# ML estimates for known or invented materials (not first-principles results)

Calculations on YBi₂BO₆ [No. 166] with ML-HSE06 yield a RI of 2.18.
Calculations on IrZr [No. 221] with ML-r²SCAN yield a N(EF) of 0.89 per eV per atom.
With ML-r²SCAN, we obtain for a (10-13) slab of Mn₄Ta₂O₉ [No. 165] an energy of occupied surface states above the valence band maximum of 0.183 eV.
With ML-HSE06, we obtain for CdPdMo2O8 [P42/mmc] an estimated fundamental gap including spin–orbit effects of 3.28 eV.
Calculations on AgAl₃TeS₄ [No. 1] with ML-HSE06 yield an estimated smallest valence-to-conduction band separation at the same k-point of 3.34 eV.
Calculations on CsCdHfF7 [Cmcm] with ML-r²SCAN yield an electron density-of-states effective mass of 0.60 mₑ.
Calculations on orthorhombic TiSi(001) covered by body-centered tetragonal In(101), lattice match 3 with ML-r²SCAN+rVV10 yield a work function of the film minus that of the substrate of -0.01 eV.
Calculations on Al₂SnTeS₂ [No. 8] with ML-HSEsol yield an average volume per atom of 27.0 A^3/atom.
With ML-r²SCAN, we obtain for CPN3 [Cmcm] a mean polar LO phonon energy of 103.4 meV.
With ML-r²SCAN+rVV10, we obtain for the (11-20) surface of SO2F2 [R3m] an estimated surface bandgap Eg of 6.90 eV.
Calculations on Ta₂Nb₂₄InBi₇ [No. 1] with ML-r²SCAN+rVV10 yield an average elastic wave velocity vm of 2.45 km/s.
Calculations on BaCaHgSb2 [Cmc21] with ML-r²SCAN+rVV10 yield a bulk modulus B of 38 GPa.
Calculations on Mg₃TeS₂ [No. 164] with ML-r²SCAN with spin–orbit coupling yield a k-linear spin-splitting coefficient of the valence band of 0.0000 eV Å.
With ML-r²SCAN+rVV10, we obtain for TlCd₃CuAuI₁₁ [No. 2] a cohesive energy (E_coh) of 2.22 eV/atom.
With ML-r²SCAN+rVV10 shifted to the HSE06 gap, we obtain for CsAs4O6I [P6/mmm] an absorption threshold for vertical transitions at α = 1 μm⁻¹ of 4.23 eV.
Calculations on Ac₂CuMnSbO₂Te [No. 129] with ML-r²SCAN yield a largest atomic magnetic moment of 4.1 μB.
With ML-r²SCAN shifted to the HSE06 gap, we obtain for TlGaF₆ [No. 148] an absorption threshold for vertical transitions at α = 10 μm⁻¹ of 5.82 eV.
Calculations on ScZn₂ [No. 227] with ML-r²SCAN yield an E_form (SOC) of -0.39 eV/atom.
Calculations on La₃Hf₃ScZn₃Ni₇ [No. 6] with ML-r²SCAN yield an ε1 at 633 nm of -0.8.
With ML-r²SCAN, we obtain for CaNbF7 [P21/m] a hole Fröhlich coupling constant of 11.8.
Calculations on Zr₃₂Ag₃Pd₂₁Rh₈ [No. 186] with ML-r²SCAN yield an ε2 at 633 nm of 19.2.
With ML-HSE06, we obtain for MgPdF6 [R-3] an optical anisotropy Δn of 0.020.
With ML-r²SCAN+rVV10, we obtain for Cs3ScSnP3Se12 [P-1] an estimated min. direct gap (incl. SOC) of 1.10 eV.
Calculations on SrHf₇O₁₆ [No. 15] with ML-r²SCAN yield a ratio of bulk to shear moduli (K/G) of 2.53.
With ML-r²SCAN+rVV10 and r²SCAN, we obtain for Ca2TiSe7S [Pnma] a polaron effective mass m*p (electron) of 1.06 mₑ.
With ML-r²SCAN, we obtain for Tb₅B₁₆ [No. 51] an interband part of Im ε(ω) at a photon energy of 2 eV of 10.3.
With ML-r²SCAN, we obtain for Ca2GeS4 [Cmmm] (at 300 K) a lattice contribution to the thermal conductivity with 100 nm grains of 3.76 W/(m·K).
Calculations on La₄TiZn [No. 123] with ML-r²SCAN yield a VLT (10 nm film) of 20.3 %.
Calculations on La₄Cr₂In₂Fe₈O₂₁ [No. 14] with ML-r²SCAN+U yield a magnon band width of 112 meV.
Calculations on MnCoPd6 [P4/mmm] with ML-r²SCAN yield a ratio of bulk to shear moduli (K/G) of 2.90.
Calculations on Ga3Pd3PtRh [P-62m] with ML-PBEsol yield a magnetic moment per atom of 0.000 μB per atom.
With ML-r²SCAN, we obtain for AgIn5Se8 [F-43m] a Froehlich coupling parameter of the electron polaron of 0.257.